At the ML-r2SCAN level, PtSr2Ge3 (P6/mmm, no. 191) shows a ρ(300 K) of 37.2 μΩ·cm.

At the ML-r2SCAN level, Sr2BiInS5 (Cmc21) (remark: without LO-TO splitting) shows a maximum zone-center phonon frequency (no LO-TO splitting) of 347 cm⁻¹.

At the ML-r2SCAN level, Al2O3 covered by crystalline CrNb (remark: a learned potential made the glass; this method failed a lab check) shows an effective gate work function φm,eff of 3.89 eV.

According to ML-r2SCAN, amorphous SiO2/HfO2 with a mixed-oxide dipole layer (75% Lu, 25% Cs) (remark: a learned potential made the glass; this method failed a lab check; the HfO2 is largely crystalline) has a ΔVth of -0.626 V.

According to ML-PBEsol, HfSc15Zn8Se32 (R-3m, no. 166) has a ΔHf of -1.40 eV atom⁻¹.

According to ML-r2SCAN, Fe4CoAl5 (P4/mmm) has a plasma energy of 2.84 eV.

According to ML-r2SCAN, Co8O (R-3m, no. 166) has an estimated band gap of 0.00 eV.

According to ML-r²SCAN+rVV10, Cs2UO2Br4 (dicesium uranyl tetrabromide) (P21/c, no. 14) has a B0 of 15.2 GPa.

According to ML-r2SCAN, CuPt9Mg2(1 1 1) (P4/mmm, no. 123) has a surface energy γ of 1.76 J m⁻².

According to ML-r²SCAN+rVV10, CrO2F2 (chromium difluoride dioxide) (Cmcm, no. 63) (for T = 300 K) has a monoisotopic lattice thermal conductivity of 2.86 W m⁻¹ K⁻¹.

At the ML-r²SCAN+rVV10 with HSE06 band edges level, Pm-3m CsPbCl3(110) on P4mm BaTiO3(110), fit 2 shows a ΔEv (CsPbCl3 relative to BaTiO3) of 1.94 eV.

At the ML-r²SCAN+rVV10 with HSE06 band edges level, As on Se's site in Ba4MgTl4Ge4Se13 (P-1) (remark: further charges may be stable) shows a (0/−) defect level above the top of the valence band of 0.59 eV.